Estimates for ideal, clean interfaces

hexagonal Zr(10-11) on a hexagonal Pt2Ge(11-21) substrate / surrogate r2SCAN+rVV10 / separation work: 4.5 J/m2
film of Zr(0001) on Ta3N5(011) / surrogate r2SCAN+rVV10 (remark: this method failed its lab check) / ideal work of separation (W_sep): 3.14 J/m2
hexagonal SrIn2P2(0001) on a rhombohedral ZnPtF6(01-12) substrate / surrogate r2SCAN+rVV10 / separation work: 1.23 J/m2
film of Re(0001) on NiSi2(110) / surrogate r2SCAN+rVV10 (remark: this method has passed no lab check, and failed one on pairs that react) / ideal work of separation (W_sep): 4.15 J/m2
Fdd2 Sr3P4(010) on Fd-3m Si(110) / surrogate r2SCAN+rVV10 / separation work: 1.34 J/m2
CsCl-type TiTc(100) on a tetragonal Ba3TiS5(001) substrate / surrogate r2SCAN+rVV10 (remark: this method failed a lab check: work of separation) / separation work: 1.37 J/m2
ReO3-type ScF3(110) on an orthorhombic InS(010) substrate / surrogate r2SCAN+rVV10 / separation work: 0.75 J/m2
monoclinic Lu2WO6(101) on a tetragonal Ba2OTe(001) substrate / surrogate r2SCAN+rVV10 / separation work: 0.95 J/m2
Fm-3m Ir(110) on P6/mmm CoSn(10-10) / surrogate r2SCAN+rVV10 / separation work: 4.28 J/m2
Fm-3m Au(110) on Fm-3m Fe3Al(100) / surrogate r2SCAN+rVV10 / separation work: 3.5 J/m2
P63/mmc Ta2GaC(0001) on P4/nmm CaHBr(001) / surrogate r2SCAN+rVV10 (remark: this method failed a lab check: work of separation) / separation work: 0.32 J/m2
cubic LaMg2(100) on a B1 LiF(100) substrate / surrogate r2SCAN+rVV10 (remark: this method failed a lab check: work of separation) / separation work: 0.43 J/m2
Pnma HfSi(110) on P-3m1 Mg3Nb6O11(11-20) / surrogate r2SCAN+rVV10 (remark: this method failed a lab check: work of separation) / separation work: 1.94 J/m2
zinc-blende BN(100) on an orthorhombic Rb2Se3(010) substrate / surrogate r2SCAN+rVV10 / separation work: 0.86 J/m2
orthorhombic ScGe2(021) on a tetragonal TiAl(101) substrate / surrogate r2SCAN+rVV10 / separation work: 2.85 J/m2
trigonal Ta2C(10-10) on a monoclinic ScTaO4(010) substrate / surrogate r2SCAN+rVV10 (remark: this method failed a lab check: work of separation) / separation work: 2.42 J/m2